Crystal	Space group	Case	Method	Remark	Result
Sc2Ni2Al	C2/c, monoclinic	-	ML-DFT-r2SCAN	-	E_f -0.56 eV/atom
monolayer SnSe on Zn(0001)	-	-	ML-r2SCAN+rVV10 with HSE06 band edges	this method failed a lab check	electron injection barrier 0.70 eV
GaAs0.5P0.5/AlAs0.875P0.125 on In0.0625Al0.9375As(001)	-	-	ML-HSE06 + SOC	this method failed a lab check	valence band step from AlAs0.875P0.125 to GaAs0.5P0.5 0.50 eV
a-Zn16.9Bi14.8Ga11.7O56.6	-	-	ML-r2SCAN with HSE06's shift	a learned potential made the glass; this method failed a lab check	estimated optical gap E_opt from Tauc extrapolation 3.21 eV
amorphous P0.7Hf0.3O2.35–gallium antimonide interface	-	-	ML-r2SCAN with hybrid band edges	a learned potential made the glass; this method failed a lab check	conduction-band offset ΔEc (P0.7Hf0.3O2.35 relative to GaSb) 3.72 eV
Tl2NaPaTe4	P2/m, monoclinic	-	ML-r2SCAN+rVV10	-	effective mass (holes) 0.55 m0
La2LuAlSi2O10	P-1, triclinic	native O interstitial (O_i), defect formation energy minimized over growth conditions	ML-r2SCAN with HSE06 band edges	further charges may be stable	formation energy with the Fermi level at midgap 1.28 eV
BaPTe3 (2L)	-	-	ML-r2SCAN+rVV10	this method failed a lab check	W_sep 0.284 J/m²
a-Si32.8La4.5O43.3N19.4	-	-	ML-DFT-r2SCAN	a learned potential made the glass	DC dielectric constant 7.6
Sc8RuIr2	C2/m, monoclinic	-	ML-DFT-r2SCAN	-	estimated band gap 0.00 eV
Tm2MoO6	C2/c	N on O's site	ML-DD-RSH-CAM	further charges may be stable; 4f levels left out	E(0/1-) - E_VBM 2.34 eV
Zr6TiRe2SeS11	P1, triclinic	-	ML-DFT-HSE06	-	estimated band gap 0.71 eV